Estimates, from a fitted model

For each compound: ML-estimated Debye temperature Θ_D [K]; ML-estimated highest phonon frequency [cm⁻¹]
Mn₆W₆C: 374 530
TlP: 201 300
Zr₂Mn: 263 230
CaP₃Pt: 350 460
Fe₀.₇₈Co₀.₂₂Sb₂S₄: 242 370
Fe2B3: 810 900
Cs(NiS)₂: 198 370
CaCu₂Sb₂: 234 200
RbLi₂As: 257 410
HgAlSbTe: 188 320
LiPr₃H₄SeN₇ (space group P1̄): 329 2600
O3-Na₃Ni₂SbO₆: 519 620
HoGe₂Ir₃: 296 280
CaAs₂Rh₂: 290 270
Eu₀.₁₅Mg₀.₈₅Ni₁.₂₅Sb: 305 290
Ba2FeSbS6 (space group Fm-3m): 221 410